ML-r²SCAN and r²SCAN+rVV10 predicts that SrW<sub>2</sub>O<sub>6</sub> (space group C2/m) has a static dielectric constant of 13.4. ML-r²SCAN+rVV10 gives SrGaAlTe4 (space group I222) a static dielectric constant of 12.2. ML-r²SCAN+U and HSE06 predicts that MoPbO4 (space group I41/a) has a static dielectric constant of 29.0. ML-HSEsol predicts that RbNaCu<sub>2</sub>Cl<sub>4</sub> (space group I222) has a static dielectric constant of 5.81. ML-r²SCAN+U and HSE06 gives Y<sub>3</sub>MoO<sub>6</sub> (space group R-3) a static dielectric constant of 11.3. ML-r²SCANh predicts that Ba18Sb2AsSe9S6 (space group C2/m) has a static dielectric constant of 13.6. ML-r²SCAN+U and HSE06 predicts that Mn<sub>2</sub>V<sub>4</sub>SiAgO<sub>16</sub> (space group C2/m) has a static dielectric constant of 11.8. ML-r²SCAN and r²SCAN+rVV10 predicts that Mg2Cd2Hg2Te3Se3 (space group Cc) has a static dielectric constant of 12.3. ML-r²SCAN predicts that ZnPdScF<sub>7</sub> (space group C222<sub>1</sub>) has a static dielectric constant of 7.7. ML-r²SCANh gives Pb2Al2Si2O9 (space group Pbcn) a static dielectric constant of 13.7. ML-r²SCAN+U and HSE06 predicts that LaNiInRuO<sub>6</sub> (space group P2<sub>1</sub>/c) has a static dielectric constant of 18.4. ML-r²SCAN0 predicts that In<sub>4</sub>SiSe<sub>4</sub> (space group Pa-3) has a static dielectric constant of 11.3.